Estimates, from a fitted model

For each compound: ML-estimated polycrystalline bulk modulus [GPa]; ML-estimated average volume per atom [Å³]
Zn0.96Rb0.03Sr0.0097Ba0.0003CO3 [R-3c] 120 9.67
SiS1.6O0.4 24 22.1
Ba3Si7Sr2 40 28.2
trigonal RhSF [P3m1] 68 14.85
hexagonal Zr6AlAsC4 [P63/mmc] 160 15.17
Tm3Ge4Rh4 140 17.43
Na3TiNO6 44 12.26
Mo3Sb4.45Te2.55 100 23.0
monoclinic lead tetrabromide [P21/c] 11 35.7
MoO6 16 15.11
NaP2BrO8 26 14.10
SrVF7 44 13.09
hexagonal CdNi3 [P63/mcm] 140 12.94
GdSn2Pt 100 22.8
Ca3MnS4O12 53 14.27
Ca4AlCo5CuO14 160 10.44